# ML estimates (not calculations)

orthorhombic LaNi4Sn intermetallic in No. 65
functional: ML-DFT (r2SCAN)
ΔEf: -0.34 eV per atom

monoclinic strontium tungsten oxide (SrWO4) in No. 14, oxygen vacancy (VO)
functional: ML-r2SCAN with HSE06 band edges
remark: further charges may be stable
E(0/+) - E_VBM: 3.97 eV

monolayer MoTe2 on RuAl(110)
functional: ML-r2SCAN+rVV10
work per unit area to rigidly separate the interface: 1.53 J/m²

rhombohedral Mg1 Mn1 O8 Ti3 Zn1 in No. 160
functional: ML-hybrid DFT (HSE06)
predicted bandgap energy: 1.34 eV